formula & symmetry & case & theory & remark & formation energy with Fermi level at valence band top (charge 0) [eV] \\
\hline
Mg2Cd3Te5 & P-1 & Cd vacancy, in the growth that favours it most & ML-r2SCAN+rVV10 with HSE06 band edges & further charges may be stable & 2.01 \\